Surrogate-model predictions

According to surrogate r²SCAN+rVV10, Pm-3m TiRu(110) on P-4m2 InGaSb2(001) [zincblende (100)] (remark: this method failed a lab check: work of separation) has an ideal work of separation (W$_{sep}$) of 2.4 J/m^2.

According to surrogate r²SCAN+rVV10, Fe(110) in contact with TiSi-ended Ti$_{5}$Si$_{3}$(10$\bar{1}$1) (remark: this method has passed no lab check, and failed one on pairs that react) has a separation work of 3.69 J/m^2.

According to surrogate r²SCAN+rVV10, Nb(110) on Y-ended YB2(0001) (aluminium diboride structure) (remark: this method has passed no lab check, and failed one on pairs that react) has a separation work of 2.61 J/m^2.

At the surrogate r²SCAN+rVV10 level, a film of Ta$_{2}$Ni(211) on Zr$_{2}$InN(0001) shows an ideal work of separation (W$_{sep}$) of 4.3 J/m^2.

According to surrogate r²SCAN+rVV10, a film of ErSb(100) on Ag$_{2}$F(01$\bar{1}$1) has an ideal work of separation (W$_{sep}$) of 1.51 J/m^2.

According to surrogate r²SCAN+rVV10, Pmc21 ScAlN2(110) [wurtzite (10-10)] on Pnma BaBr2(100) has an ideal work of separation (W$_{sep}$) of 0.73 J/m^2.

According to surrogate r²SCAN+rVV10, a film of NbIr(100) on TaRu(101) has an ideal work of separation (W$_{sep}$) of 5.1 J/m^2.

According to surrogate r²SCAN+rVV10, a film of YIr$_{2}$(111) on Pd(100) has an ideal work of separation (W$_{sep}$) of 4.29 J/m^2.

At the surrogate r²SCAN+rVV10 level, a film of Ra(100) on NdHg(110) shows an ideal work of separation (W$_{sep}$) of 0.97 J/m^2.

According to surrogate r²SCAN+rVV10, a film of Ni$_{3}$S$_{2}$(01$\bar{1}$2) on LaMg(100) has an ideal work of separation (W$_{sep}$) of 3.36 J/m^2.

According to surrogate r²SCAN+rVV10, a film of CaZn$_{2}$P$_{2}$(10$\bar{1}$1) on Cs$_{2}$S$_{3}$(010) has an ideal work of separation (W$_{sep}$) of 0.4 J/m^2.

According to surrogate r²SCAN+rVV10, a film of NbAs(001) on AlN(10$\bar{1}$0) (remark: this method failed a lab check: work of separation) has an ideal work of separation (W$_{sep}$) of 2.9 J/m^2.

At the surrogate r²SCAN+rVV10 level, a film of Ir$_{2}$Si(010) on TlCl(110) (remark: this method failed a lab check: work of separation) shows an ideal work of separation (W$_{sep}$) of 0.9 J/m^2.

At the surrogate r²SCAN+rVV10 level, a film of FeNi$_{3}$(100) on Bi$_{2}$MgO$_{6}$(100) (remark: this method failed a lab check: work of separation) shows an ideal work of separation (W$_{sep}$) of 3.97 J/m^2.

According to surrogate r²SCAN+rVV10, a film of δ-NbN(100) on SrTiO$_{3}$(110) (remark: this method failed a lab check: work of separation) has an ideal work of separation (W$_{sep}$) of 1.28 J/m^2.

According to surrogate r²SCAN+rVV10, a film of TiC(100) on ZrAl$_{3}$(001) has an ideal work of separation (W$_{sep}$) of 2.22 J/m^2.